Estimates for ideal, clean interfaces

surrogate r²SCAN+rVV10 gives Pm-3m SrMg(100) on I4/mmm TiAl3(001) a work of separation of 2.03 J m⁻².
surrogate r²SCAN+rVV10 gives LaVO$_4$(001) (P2$_1$/c) on a SiO$_2$(001) (P4$_1$2$_1$2) substrate a work of separation of 2.03 J m⁻².
surrogate r²SCAN+rVV10 gives VNi$_3$(101) (I4/mmm) on a LaScO$_3$(111) (Pnma) substrate (remark: this method failed a lab check: work of separation) a work of separation of 2.39 J m⁻².
surrogate r²SCAN+rVV10 gives Th$_3$N$_4$(01-15) (R-3m) on an Ag$_2$BaGeS$_4$(100) (I-42m) substrate a work of separation of 0.72 J m⁻².
surrogate r²SCAN+rVV10 gives P63/mmc MnBi(10-10) on I4/mmm Ba3In2O6(001) (remark: this method failed a lab check: work of separation) a work of separation of 0.52 J m⁻².
surrogate r²SCAN+rVV10 gives Fm-3m Al(110) on I4/mcm TlInTe2(100) (remark: this method failed a lab check: work of separation) a work of separation of 0.43 J m⁻².
surrogate r²SCAN+rVV10 predicts that V$_8$N(100) (P4$_2$/mnm) on a ScNbO$_4$(110) (P2/c) substrate (remark: this method failed a lab check: work of separation) has a work of separation of 2.21 J m⁻².
surrogate r²SCAN+rVV10 predicts that P4/mmm MnAl(201) on Fm-3m Cu(111) has a work of separation of 2.81 J m⁻².
surrogate r²SCAN+rVV10 gives AcH$_2$(110) (Fm-3m) on an Au(100) (Fm-3m) substrate a work of separation of 2.01 J m⁻².
surrogate r²SCAN+rVV10 gives Ag(100) (Fm-3m) on a K(110) (Im-3m) substrate a work of separation of 0.9 J m⁻².
surrogate r²SCAN+rVV10 gives NiSb$_2$(010) (Pnnm) on an AlTi$_4$N$_3$(0001) (P6$_3$/mmc) substrate a work of separation of 2.95 J m⁻².
surrogate r²SCAN+rVV10 gives Hf$_5$Ge$_3$(10-11) (P6$_3$/mcm) on a PtIn$_2$(111) (Fm-3m) substrate a work of separation of 2.34 J m⁻².
surrogate r²SCAN+rVV10 gives P213 PtAl(111) on Fm-3m Co2MnSi(111) a work of separation of 4.61 J m⁻².
surrogate r²SCAN+rVV10 predicts that NiSi$_2$(110) (Fm-3m) on an AgAuF$_4$(110) (I4/mcm) substrate (remark: this method failed a lab check: work of separation) has a work of separation of 1.95 J m⁻².
surrogate r²SCAN+rVV10 gives Ni(110) (Fm-3m) on an YCo$_5$(0001) (P6/mmm) substrate a work of separation of 3.96 J m⁻².
surrogate r²SCAN+rVV10 gives Pt$_6$Si$_5$(001) (P2$_1$/m) on a RuAl$_2$(001) (Fddd) substrate (remark: this method failed a lab check: work of separation) a work of separation of 3.39 J m⁻².
surrogate r²SCAN+rVV10 predicts that Pt(001) on W2C(101) (ζ-Fe2N structure) (remark: this method has passed no lab check, and failed one on pairs that react) has a work of separation of 4.91 J m⁻².
surrogate r²SCAN+rVV10 gives Ni$_3$N(10-11) (P6$_3$22) on an Ag$_3$Sn(001) (Pmmn) substrate a work of separation of 2.99 J m⁻².
surrogate r²SCAN+rVV10 gives La(001) in contact with LiCl(001) (remark: this method failed a lab check: a work of adhesion's change between two substrates) a work of separation of 0.34 J m⁻².
surrogate r²SCAN+rVV10 gives Ti(0001) (P6$_3$/mmc) on a Pr$_2$O$_2$S(0001) (P-3m1) substrate (remark: this method failed a lab check: work of separation) a work of separation of 2.15 J m⁻².
surrogate r²SCAN+rVV10 gives Pd$_3$S(001) (Cmcm) on a CoSi$_2$(111) (Fm-3m) substrate a work of separation of 2.9 J m⁻².
surrogate r²SCAN+rVV10 predicts that Pm-3m SmRh(100) on P-31c Ti3O(10-11) has a work of separation of 4.59 J m⁻².
surrogate r²SCAN+rVV10 predicts that NdS(100) (Fm-3m) on a TiN(100) (Fm-3m) substrate has a work of separation of 0.98 J m⁻².
surrogate r²SCAN+rVV10 gives Pm-3m Pd3Sn(111) on Fm-3m Pt(110) a work of separation of 3.33 J m⁻².